Estimates from a network trained on simulations for real and hypothetical materials (not calculations).

ML-r2SCAN meta-GGA run on tetragonal NiRhTeO₆ in No. 102 (remark: without LO-TO splitting) finished: highest zone-center phonon frequency = 753 cm-1
ML-r2SCAN meta-GGA run on monoclinic AgSbSe₂ (silver antimony selenide) in No. 15 (remark: without LO-TO splitting) finished: highest zone-center phonon frequency = 201 cm-1
ML-r2SCAN+rVV10 run on trigonal SrZnCS₄ in No. 144 (remark: without LO-TO splitting) finished: highest zone-center phonon frequency = 963 cm-1
ML-r2SCANh run on Li2SnSiTe4 in I-42m (remark: without LO-TO splitting) finished: highest zone-center phonon frequency = 392 cm-1
ML-r2SCAN+U+rVV10 run on rhombohedral V₃TeO₆ in No. 146 (remark: without LO-TO splitting) finished: highest zone-center phonon frequency = 681 cm-1
ML-r2SCAN+U run on Sc2CoV2O8 in Fmm2 (remark: without LO-TO splitting) finished: highest zone-center phonon frequency = 783 cm-1
ML-r2SCAN meta-GGA run on triclinic Sc₆C₁₀O₂₉ in No. 2 (remark: without LO-TO splitting) finished: highest zone-center phonon frequency = 1750 cm-1
ML-HSE06 hybrid DFT run on triclinic Ca₂Zn₇Se₉ in No. 2 (remark: without LO-TO splitting) finished: highest zone-center phonon frequency = 270 cm-1